# Properties predicted by machine learning for possibly hypothetical materials

[an ML model of a dielectric-dependent hybrid with spin–orbit coupling] SrZr0.5Ti0.5O3–BiAl0.25Sc0.75O3 heterointerface, pseudomorphic on GdScO3(001) (remark: this method failed a lab check): electron barrier from the first layer into the second = -0.17 eV
[an ML model of a dielectric-dependent hybrid with spin–orbit coupling] calcium stannate–Na0.5Ag0.5SbO3 heterointerface, pseudomorphic on SrTiO3(001) (remark: this method failed a lab check): electron barrier from the first layer into the second = -2.42 eV
[an ML model of a dielectric-dependent hybrid with spin–orbit coupling] β-(Al0.25Ga0.75)2O3–β-Al0.75In0.5Ga0.75O3 heterointerface, pseudomorphic on β-Al0.5In0.5GaO3(001) (remark: this method failed a lab check): electron barrier from the first layer into the second = -0.17 eV
[an ML model of a dielectric-dependent hybrid with spin–orbit coupling] PbSn0.5Ti0.5O3/CaHfO3 on SrTiO3(001) (remark: this method failed a lab check): electron barrier from the first layer into the second = 2.53 eV